Values estimated by a neural network:

[ML-DFT (r2SCAN)] Sc3LaO6 (space group No. 11): effective hole mass = 2.1 m0
[an ML model of a dielectric-dependent hybrid+SOC] Ba0.5Pb0.5Hf0.75Ge0.25O3/Ba0.5Ca0.5HfO3 heterojunction, pseudomorphic on SrTiO3(001) (remark: this method failed a lab check): ΔEv (Ba0.5Pb0.5Hf0.75Ge0.25O3 relative to Ba0.5Ca0.5HfO3) = 0.9 eV
[ML-hybrid DFT (HSE06)] Cs3MnIn2F11 (space group P-1): ε∞ = 2.2
[ML-DFT (r2SCAN)] Ga3Mg8Ge2 (space group No. 86): estimated Eg = 0.0 eV